Estimates from a network trained on simulations for real and hypothetical materials (not simulated directly):

With ML-HSE06 on a learned potential's paths, we obtain for interstitial Tl diffusion in TlNaS$_{2}$O$_{7}$ [P$\bar{1}$] (ion charge: 2, path: the easiest) a migration barrier of 0.29 eV. With ML-DFT (r2SCAN), we obtain for an isolated Au solute atom in nickel (Ni) [I4$_{1}$/amd] a heat of solution from its element of 0.88 eV. With ML-r²SCAN+rVV10 with HSE06 band edges, we obtain for Rh(001) on LaPO4(001) (monazite structure) an electron barrier of 3.69 eV. Calculations on Re(0001) on a BaO-terminated BaTiO$_{3}$(001) (cubic perovskite structure) substrate with ML-r²SCAN+rVV10 with HSE06 band edges yield an electron barrier of 1.98 eV. With ML-r²SCAN+rVV10, we obtain for a (111)-oriented surface of Cd$_{14}$P$_{34}$IrW$_{2}$ [Pmmm] a surface energy of 0.79 J/m². With ML-r²SCAN+rVV10, we obtain for GaBiO$_{2}$ [R$\bar{3}$m] a bulk modulus of 156 GPa. With ML-DFT (r2SCAN), we obtain for an isolated Ga solute atom in tin (Sn) [I4$_{1}$/amd] a heat of solution from its element of 0.26 eV. Calculations on a (01$\bar{1}$8)-oriented surface of Hf$_{4}$CN$_{3}$ [R$\bar{3}$m] with ML-RPBE yield an adsorption energy of H by RPBE of -0.38 eV. With ML-DFT (r2SCAN), we obtain for the NiP–ZnTe(110) interface an interface energy of 1.20 J/m². Calculations on the GaN–a-Sc$_{0.7}$Si$_{0.3}$O$_{1.41}$N$_{0.16}$ interface with ML-r²SCAN with hybrid band edges (remark: a learned potential made the glass; this method failed a lab check) yield an electron barrier of 2.29 eV. With ML-r²SCAN+rVV10, we obtain for Ga$_{5}$As$_{4}$P [Ima2] (at a temperature of 300 K) an isotopically pure lattice thermal conductivity of 35 W/(m K). Calculations on β-In$_{0.5}$Al$_{0.5}$GaO$_{3}$/β-Al$_{1.25}$In$_{0.5}$Ga$_{0.25}$O$_{3}$ on β-Al$_{1.5}$Ga$_{0.5}$O$_{3}$(010) with an ML model of a dielectric-dependent hybrid + spin-orbit coupling (remark: this method failed a lab check) yield an electron barrier from the first layer into the second of 0.55 eV. With ML-r²SCAN on a learned potential's paths, we obtain for Ag vacancy (V$_\text{Ag}$) diffusion in silver thioarsenate (Ag$_{3}$AsS$_{4}$) [I$\bar{4}$2m] (path: the easiest) a migration barrier of 0.36 eV. With ML-DFT (r2SCAN), we obtain for Sn$_{2}$CoY$_{2}$ [C2/m] a bulk modulus of 76 GPa. With ML-DFT (r2SCAN), we obtain for a-Sc–Si–O (21 at.% Sc, 15.8 at.% Si and 63.2 at.% O) (remark: a learned potential made the glass) a formation energy of -3.32 eV/atom. With ML-HSE06 + spin-orbit coupling, we obtain for GaSb$_{0.625}$As$_{0.375}$/In$_{0.125}$Ga$_{0.875}$As$_{0.4375}$Sb$_{0.5625}$ on InAs(110) (remark: this method failed a lab check) a hole barrier from the first layer into the second of 0.05 eV. Calculations on a (010)-oriented surface of BaP$_{6}$N$_{12}$H$_{4}$ [Fmm2] (from the bulk band edges) with ML-DFT (r2SCAN) yield an ionization potential of 6.35 eV. With ML-r²SCAN+rVV10 with HSE06 band edges, we obtain for rhombohedral NaInS$_{2}$(10$\bar{1}$4) with a cubic NdPdBi(100) overlayer (remark: 4f levels left out) a valence offset (film less substrate) of 2.75 eV. With ML-DFT (r2SCAN), we obtain for a dilute Ru solute in Ag [Fm-3m] a heat of solution from its element of 2.03 eV. With ML-r²SCAN+rVV10, we obtain for cubic Rh(100)/tetragonal BaCu$_{2}$O$_{2}$(001), lattice match 2 (remark: this method failed a lab check) a work of separation of 1.83 J/m². Calculations on CrCsGeSeO$_{3}$ [Cc] with ML-hybrid DFT (HSE06) yield an estimated band gap of 3.21 eV. With ML-r²SCAN+rVV10 with HSE06 band edges, we obtain for R-3m KLaS2(10-14) on P42/mmc PtS(100) a valence offset (film less substrate) of -1.47 eV. Calculations on an isolated Sc solute atom in fcc gallium with ML-DFT (r2SCAN) yield a heat of solution from its element of -1.53 eV. Calculations on hexagonal C(0001) on tetragonal Cu$_{2}$CdSnTe$_{4}$(001) with ML-r²SCAN+rVV10 with HSE06 band edges (remark: this method failed a lab check) yield an electron barrier of 0.15 eV. Calculations on cubic Pt(111)/orthorhombic PtF$_{4}$(010) with ML-r²SCAN+rVV10 (remark: this method failed a lab check) yield a work of separation of 1.31 J/m². With ML-r²SCAN+U, we obtain for Sm2PdSeO6 [P21/c] a bulk modulus of 139 GPa. Calculations on Mg2Sc2SnBi12O25 [P-4m2] with ML-DFT (r2SCAN) yield a hole mass of 2.50 m_e. With ML-r²SCAN+rVV10 with HSE06 band edges, we obtain for Ir(001) on a Li$_{2}$O(111) (antifluorite structure) substrate an electron barrier of 4.44 eV. Calculations on Tc$_{4}$Nb$_{2}$Mn$_{3}$O$_{18}$ [P$\bar{1}$] with ML-r²SCAN+rVV10 yield an estimated band gap of 0.40 eV. With ML-r²SCAN+rVV10, we obtain for amorphous Al59B25Ge14Co2 oxide (remark: a learned potential made the glass) a Young's modulus of 114 GPa. With ML-r²SCAN+rVV10 with HSE06 band edges, we obtain for hexagonal YB$_{2}$(10$\bar{1}$1) on orthorhombic MgB$_{7}$(010) (remark: this method failed a lab check) an electron barrier of 0.99 eV. Calculations on VN on AlGaAs2(110) with ML-DFT (r2SCAN) yield an interface energy of 0.92 J/m².